amorphous N71Te29 oxide | ML-r²SCAN+rVV10 (remark: a learned potential made the glass) | volumetric mass density 4.20 g/cm³
KFeO2 (space group Immm), O migration by the vacancy mechanism, path: the easiest | ML-r²SCAN on a learned potential's paths | diffusion energy barrier 0.79 eV
monoclinic TaSb₂ (201̄)/tetragonal Ga₂AsP (112) [zincblende (110)] stack | ML-r²SCAN+rVV10 with HSE06 band edges (remark: this method failed a lab check) | n-SBH 1.06 eV
GaP/SiGe (68.75% Ge) interface, coherently strained to (110)-oriented Si₀.₇₅Ge₀.₂₅ | ML-HSE06 + SOC (remark: this method failed a lab check) | barrier height for electrons going from GaP to Si₀.₃₁₂₅Ge₀.₆₈₇₅ -0.24 eV
La (111)/Ta-terminated tungsten carbide-structured TaN (101̄2) | ML-r²SCAN+rVV10 (remark: this method failed a lab check) | interfacial cleavage energy 3.02 J m⁻²
Ba (110)/SrHfO₃ (001) | ML-r²SCAN+rVV10 (remark: this method failed a lab check) | interfacial cleavage energy 1.01 J m⁻²
Cs3PO4 (space group P4/m), neutral Cs vacancy, Cs-rich | ML-r2SCAN | energy of formation 3.93 eV
germanium-tellurium-selenium glass (33 at.% Ge, 21 at.% Te and 46 at.% Se) | ML-r²SCAN+rVV10 (remark: a learned potential made the glass) | volumetric mass density 4.60 g/cm³
Mg₃MnSe₄ (space group P4̄3m), magnesium on the selenium site | ML-HSE06 (remark: further charges may be stable) | charge-state transition level (+/0) referenced to the VBM 2.38 eV
Y2Tc2C3 (space group Imm2) | ML-r2SCAN | shear modulus 79 GPa
iridium (Ir) (space group Fm3̄m), single silicon impurity atom | ML-r2SCAN | impurity solution energy relative to its pure element -0.43 eV
hexagonal Zr₃Al₃C₅ (0001) deposited on cubic PtP₂ (100) | ML-r²SCAN+rVV10 (remark: this method failed a lab check) | work of separation (WoS) 2.75 J m⁻²
calcium metal (Ca) (space group P6₃/mmc), single iridium impurity atom | ML-r2SCAN | impurity solution energy relative to its pure element -0.23 eV
Sc₅Cu₂Sn (space group I4/mcm) | ML-r2SCAN | bare plasma frequency ωpl 1.97 eV
Al₂₆Si₁₄O₄₅.₅N₁₄.₄ glass | ML-r²SCAN+rVV10 (remark: a learned potential made the glass) | volumetric mass density 2.96 g/cm³
InAs/In₀.₄₃₇₅Al₀.₃₇₅Ga₀.₁₈₇₅As interface, coherently strained to (110)-oriented GaSb | ML-HSE06 + SOC (remark: this method failed a lab check) | barrier height for electrons going from InAs to In₀.₄₃₇₅Al₀.₃₇₅Ga₀.₁₈₇₅As 0.26 eV